Formula, Space group, Theory, Heat of formation [eV atom⁻¹]
GeMoSe2, R-3m, ML-vdW-DF-cx, -0.28